Zr4Nb4Al3Pt4Rh (I4mm) was studied in ML-r2SCAN meta-GGA, where its mean interband ε2 from 800 to 2500 nm equals 40.0. Within ML-r2SCAN meta-GGA, TaNi2Ru (I4/mmm) is found to have a mean interband ε2 from 800 to 2500 nm of 40.6. Within ML-r2SCAN meta-GGA, monoclinic BaLa<sub>2</sub>Zn intermetallic (Pm, No. 6) is found to have a mean interband ε2 from 800 to 2500 nm of 44.3. Within ML-r2SCAN meta-GGA, tetragonal Sr<sub>9</sub>Sn<sub>12</sub>Hg<sub>4</sub>Pd<sub>6</sub> intermetallic (P4/mmm, No. 123) is found to have a mean interband ε2 from 800 to 2500 nm of 29.0. Within ML-r2SCAN meta-GGA, Ru5Pb (C2/m) is found to have a mean interband ε2 from 800 to 2500 nm of 68.4. Within ML-r2SCAN meta-GGA, Zn6InNi2PdAu13 (Pmmn) is found to have a mean interband ε2 from 800 to 2500 nm of 42.9. Within ML-r2SCAN meta-GGA, Y4AlGa3 (P4/mmm) is found to have a mean interband ε2 from 800 to 2500 nm of 25.3. tetragonal Pd<sub>4</sub>Pt<sub>5</sub>Al intermetallic (P4/mmm, No. 123) was studied in ML-r2SCAN meta-GGA, where its mean interband ε2 from 800 to 2500 nm equals 55.6.